These calculated values have been blurred a little, so none is exact

P replacing Si complexed with a native C interstitial in 4H-SiC was studied in approximate HSE06, where its charge-state transition level (+3/+2) referenced to the VBM equals 0.11 eV.
Mg replacing Al complexed with a missing Al atom in θ-Al<sub>2</sub>O<sub>3</sub> was studied in approximate HSE06 (remark: the host may rearrange around Mg_Al–v_Al(+1); Mg_Al–v_Al can rearrange into a lower defect), where its charge-state transition level (+1/−1) referenced to the VBM equals 1.14 eV.